HfCoGe2 (P4/nmm)
functional: ML-r2SCAN
remark: without LO-TO splitting
maximum zone-center phonon frequency (no LO-TO splitting): 275 cm⁻¹